{"formula": "monoclinic Lu₂WO₆ (001)/hexagonal MoTe₂ (0001) heterojunction, lattice match 2", "xc": "ML-r2SCAN+rVV10 with HSE06 band edges", "valence offset (film less substrate) [eV]": -2.55}
{"formula": "VAt₂(010) surface", "sg": "Pmn2₁, No. 31", "xc": "ML-RPBE", "adsorption energy of H by RPBE [eV]": 0.82}
{"formula": "orthorhombic PtGe (101) on top of monoclinic Pt₆Si₅ (001)", "xc": "ML-r2SCAN+rVV10", "remark": "this method failed a lab check", "work of separation [J/m²]": 2.90}
{"formula": "Na₂Ni₃Se₄", "sg": "Fmmm, No. 69", "xc": "ML-HSE06", "electronic permittivity": 7.54}